Machine-learning estimates, not calculations

rhombohedral CaCN2 (11-20)/cubic Rb2Se (110) | estimated r2SCAN+rVV10 | W_sep 0.73 J/m2
P63/mmc CuS(0001) on P3121 GaPO4(0001) | estimated r2SCAN+rVV10 (remark: this method failed a lab check: work of separation) | W_sep 1.24 J/m2
hexagonal TaB2 (0001)/cubic Ag (110) | estimated r2SCAN+rVV10 | W_sep 3.06 J/m2
orthorhombic NiB (111)/cubic Rh (100) | estimated r2SCAN+rVV10 | W_sep 4.95 J/m2
orthorhombic SrN6 (001)/hexagonal GaN (0001)A | estimated r2SCAN+rVV10 | W_sep 1.1 J/m2
cubic Ca (100)/cubic Pd3Sn (110) | estimated r2SCAN+rVV10 | W_sep 3.09 J/m2
hexagonal ZrNi3 (0001)/cubic PbSe (100) | estimated r2SCAN+rVV10 (remark: this method failed a lab check: work of separation) | W_sep 1.85 J/m2
orthorhombic Fe3C (010)/tetragonal Pt2Si (101) | estimated r2SCAN+rVV10 | W_sep 3.97 J/m2
orthorhombic ScAlO3 (110)/monoclinic La2Si2O7 (100) | estimated r2SCAN+rVV10 | W_sep 1.65 J/m2
BaSO4 (100)/CuAu (101) interface | estimated r2SCAN+rVV10 (remark: this method failed a lab check: a work of adhesion's change between two substrates) | W_sep 0.49 J/m2
tetragonal MnF2 (100)/orthorhombic SrCaSn (100) | estimated r2SCAN+rVV10 | W_sep 1.52 J/m2
cubic Fe3Si (110)/tetragonal AgInS2 (110) | estimated r2SCAN+rVV10 (remark: this method failed a lab check: work of separation) | W_sep 2.14 J/m2
cubic ZrO2 (110)/cubic ScPtSb (110) | estimated r2SCAN+rVV10 | W_sep 1.66 J/m2
cubic CsF (100)/tetragonal AgAlSe2 (101) | estimated r2SCAN+rVV10 | W_sep 0.32 J/m2
hexagonal Zr (0001)/orthorhombic PdSi (111) | estimated r2SCAN+rVV10 | W_sep 3.92 J/m2
Pm-3m HfRu(110) on P63/mmc MnSb(10-10) | estimated r2SCAN+rVV10 | W_sep 2.63 J/m2
Fm-3m SrS(100) on Im-3 IrAs3(100) | estimated r2SCAN+rVV10 | W_sep 0.46 J/m2
hexagonal Ru (10-11)/rhombohedral MgTiO3 (01-12) | estimated r2SCAN+rVV10 (remark: this method failed a lab check: work of separation) | W_sep 1.9 J/m2
Ta2B (101)/Pb (111) interface | estimated r2SCAN+rVV10 (remark: this method has passed no lab check, and failed one on pairs that react) | W_sep 2.36 J/m2
rhombohedral PtCoO2 (0001)/hexagonal InGaO3 (0001) | estimated r2SCAN+rVV10 (remark: this method failed a lab check: work of separation) | W_sep 2.29 J/m2
monoclinic CoGe (001)/tetragonal WO3 (001) | estimated r2SCAN+rVV10 (remark: this method failed a lab check: work of separation) | W_sep 1.24 J/m2
I4/mmm ZrAl3(001) on Pm-3m BaNbO3(100) | estimated r2SCAN+rVV10 | W_sep 2.43 J/m2
W (110) (Im-3m)/orthorhombic AlInN2 (010) [wurtzite (10-10)] | estimated r2SCAN+rVV10 (remark: this method failed a lab check: work of separation) | W_sep 2.94 J/m2
Pnma Cr3C(010) on I4/mcm Zr2Ni(110) | estimated r2SCAN+rVV10 | W_sep 5.09 J/m2